Rough figures, taken from calculations and perturbed at random

Compound	Symmetry	Case	Method	Remark	Result
YF3	-	0 state of the O_F–V_F complex, orthorhombic	approximate r2SCAN	-	hopping barrier for long-range diffusion (in all three dimensions) 0.5 eV
HfO2	-	C_O-V_O pair [0], monoclinic	approximate r2SCAN	-	activation energy for migration (along [0 1 0]) 2.8 eV
α-Al2O3	-	Co_int^+1, unpaired electrons: 2	approximate r2SCAN	-	migration barrier (within the (0 0 1) plane) 3.04 eV
ZnSe	-	interstitially diffusing Co [+1], zinc-blende, unpaired electrons: 2	approximate r2SCAN	-	hopping barrier for long-range diffusion (in all three dimensions) 0.54 eV
InP	F-43m	Ru on interstitial sites in the 0 charge state, zinc-blende, unpaired electrons: 2	approximate r2SCAN	-	diffusion barrier (in all three dimensions) 0.57 eV
Ti	P63/mmc	vacancy-mediated Ge diffusion, hcp, on Ti's site, paired with a vacancy of Ti	approximate r2SCAN	-	migration enthalpy (within the (0 0 1) plane) 0.66 eV
SnO2	P42/mnm	interstitial P, q = +5, rutile	approximate HSE06	r2SCAN's barrier changed by +0.60 eV from the smaller supercell to the larger, so it may not be converged in the cell's size	rate-limiting migration barrier (along [0 0 1]) 0.89 eV
SnO	-	In on interstitial sites in the +1 charge state, tetragonal	approximate HSE06	-	migration barrier (within the (0 0 1) plane) 0.3 eV
Mo	Im-3m	Ti(Mo) diffusing via V(Mo), bcc	approximate r2SCAN	-	migration energy (in all three dimensions) 1.81 eV
C	Fd-3m	F(i) carrying total charge +1, diamond-cubic	approximate HSE06	The program warned of excitonic_instability at the lowest form or on the highest hop, so an electronic state may not be the lowest; At the highest saddle the closed shell isn't the lowest electronic state; If the spin changes on the way, to 2 unpaired electrons, the barrier in HSE06 could be as low as 4.49 eV	diffusion barrier (in all three dimensions) 4.25 eV
monoclinic ZrO2	-	interstitial Ti with charge +2	approximate HSE06	If the spin changes on the way, to 2 unpaired electrons, the barrier in HSE06 could be as low as 2.35 eV	migration enthalpy (along [1 0 1]) 2.87 eV
BeO	P63mc	interstitial molybdenum diffusion, wurtzite, charge +2, unpaired electrons: 2	approximate HSE06	-	long-range migration barrier (within the (0 0 1) plane) 1.57 eV